{"formula": "CdSe/In0.1875Al0.8125As0.6875Sb0.3125 on InP(001)", "xc": "ML-HSE06+SOC", "remark": "this method failed a lab check", "VBO (CdSe − In0.1875Al0.8125As0.6875Sb0.3125) [eV]": -0.8}
{"formula": "GaAs/In0.375Ga0.625As on GaAs(110)", "xc": "ML-HSE06+SOC", "remark": "this method failed a lab check", "VBO (GaAs − In0.375Ga0.625As) [eV]": -0.2}
{"formula": "Hg0.3125Zn0.6875S0.1875Se0.8125/Zn0.5Cd0.5Se, (001) orientation, at the in-plane lattice constant of InP", "xc": "ML-HSE06+SOC", "remark": "this method failed a lab check", "VBO (Hg0.3125Zn0.6875S0.1875Se0.8125 − Zn0.5Cd0.5Se) [eV]": 0.2}
{"formula": "AlAs/In0.5625Ga0.4375As0.375P0.625 on GaAs(110)", "xc": "ML-HSE06+SOC", "remark": "this method failed a lab check", "VBO (AlAs − In0.5625Ga0.4375As0.375P0.625) [eV]": -0.4}
{"formula": "ZnS0.25Se0.25Te0.5/Hg0.3125Mg0.6875S0.875Te0.125 on InP(001)", "xc": "ML-HSE06+SOC", "remark": "this method failed a lab check", "VBO (ZnS0.25Se0.25Te0.5 − Hg0.3125Mg0.6875S0.875Te0.125) [eV]": 0.8}
{"formula": "AlAs0.9375Sb0.0625/Al0.5625Ga0.4375As, (001) orientation, at the in-plane lattice constant of Al0.625Ga0.375As", "xc": "ML-HSE06+SOC", "remark": "this method failed a lab check", "VBO (AlAs0.9375Sb0.0625 − Al0.5625Ga0.4375As) [eV]": -0.1}
{"formula": "In0.5Al0.5As/In0.25Ga0.75As0.0625P0.9375, (001) orientation, at the in-plane lattice constant of InP", "xc": "ML-HSE06+SOC", "remark": "this method failed a lab check", "VBO (In0.5Al0.5As − In0.25Ga0.75As0.0625P0.9375) [eV]": -0.2}
{"formula": "In0.4375Ga0.5625As0.4375Sb0.5625/AlSb, (001) orientation, at the in-plane lattice constant of GaSb", "xc": "ML-HSE06+SOC", "remark": "this method failed a lab check", "VBO (In0.4375Ga0.5625As0.4375Sb0.5625 − AlSb) [eV]": 0.2}
{"formula": "Zn0.6875Mg0.3125S0.1875Se0.8125/Si, (001) orientation, at the in-plane lattice constant of Ge", "xc": "ML-HSE06+SOC", "remark": "this method failed a lab check", "VBO (Zn0.6875Mg0.3125S0.1875Se0.8125 − Si) [eV]": -1.2}
{"formula": "In0.375Al0.625As/In0.5625Ga0.4375As, (001) orientation, at the in-plane lattice constant of InP", "xc": "ML-HSE06+SOC", "remark": "this method failed a lab check", "VBO (In0.375Al0.625As − In0.5625Ga0.4375As) [eV]": -0.3}
{"formula": "GaAs0.5P0.5/In0.3125Ga0.6875As, (001) orientation, at the in-plane lattice constant of GaAs", "xc": "ML-HSE06+SOC", "remark": "this method failed a lab check", "VBO (GaAs0.5P0.5 − In0.3125Ga0.6875As) [eV]": -0.3}
{"formula": "Hg0.3125Cd0.6875S/Zn0.25Cd0.3125Mg0.4375S0.75Se0.25 on InP(001)", "xc": "ML-HSE06+SOC", "remark": "this method failed a lab check", "VBO (Hg0.3125Cd0.6875S − Zn0.25Cd0.3125Mg0.4375S0.75Se0.25) [eV]": 0.2}